Estimates for ideal, clean interfaces

{"compound": "Pd3B(010) (Pnma) on a SiO2(10-10) (P3221) substrate", "method": "ML-predicted r2SCAN+rVV10", "remark": "this method failed a lab check: work of separation", "work of separation [J/m^2]": 2.09}
{"compound": "LiZnN(110) (F-43m) on a Ca2Ge(100) (Pnma) substrate", "method": "ML-predicted r2SCAN+rVV10", "work of separation [J/m^2]": 1.38}
{"compound": "SrO2(001) (I4/mmm) on a ZnO2H2(001) (P212121) substrate", "method": "ML-predicted r2SCAN+rVV10", "work of separation [J/m^2]": 0.71}
{"compound": "Ti(10-10) (P63/mmc) on a Sr4P2O(001) (I4/mmm) substrate", "method": "ML-predicted r2SCAN+rVV10", "remark": "this method failed a lab check: work of separation", "work of separation [J/m^2]": 1.97}
{"compound": "TaB2(0001) (P6/mmm) on a Pd7Se2(10-1) (P21/c) substrate", "method": "ML-predicted r2SCAN+rVV10", "work of separation [J/m^2]": 4.57}
{"compound": "ZrIr3(100) (Pm-3m) on a BaMgF4(010) (Cmc21) substrate", "method": "ML-predicted r2SCAN+rVV10", "remark": "this method failed a lab check: work of separation", "work of separation [J/m^2]": 1.04}
{"compound": "Pt(111) in contact with BaO(110) (rock salt type)", "method": "ML-predicted r2SCAN+rVV10", "remark": "this method failed a lab check: a work of adhesion's change between two substrates", "work of separation [J/m^2]": 1.47}
{"compound": "Al(111) (Fm-3m) on a LaCuO2(01-12) (R-3m) substrate", "method": "ML-predicted r2SCAN+rVV10", "remark": "this method failed a lab check: work of separation", "work of separation [J/m^2]": 1.22}
{"compound": "Fm-3m K2Te(110) on Pnma Sr3SiO(100)", "method": "ML-predicted r2SCAN+rVV10", "work of separation [J/m^2]": 0.43}
{"compound": "Cmcm Fe3Al2Si4(010) on 4H SiC(11-20)", "method": "ML-predicted r2SCAN+rVV10", "remark": "this method failed a lab check: work of separation", "work of separation [J/m^2]": 2.49}
{"compound": "Sr2PdO3(001) (Immm) on a RbTmS2(10-14) (R-3m) substrate", "method": "ML-predicted r2SCAN+rVV10", "work of separation [J/m^2]": 0.8}
{"compound": "Hf5Te4(110) (I4/m) on an Ir2P(100) (Fm-3m) substrate", "method": "ML-predicted r2SCAN+rVV10", "work of separation [J/m^2]": 2.91}
{"compound": "Fm-3m CoSi2(110) on Pm-3m Ti3AlC(100)", "method": "ML-predicted r2SCAN+rVV10", "work of separation [J/m^2]": 3.65}
{"compound": "VP(10-10) (P63/mmc) on a BaAgP(10-10) (P63/mmc) substrate", "method": "ML-predicted r2SCAN+rVV10", "remark": "this method failed a lab check: work of separation", "work of separation [J/m^2]": 1.24}
{"compound": "Ni3Ge(100) (Pm-3m) on a HfRu(110) (Pm-3m) substrate", "method": "ML-predicted r2SCAN+rVV10", "work of separation [J/m^2]": 5.03}
{"compound": "TaRu(110) (P4/mmm) on a ZnGa2O4(100) (Fd-3m) substrate", "method": "ML-predicted r2SCAN+rVV10", "remark": "this method failed a lab check: work of separation", "work of separation [J/m^2]": 3.28}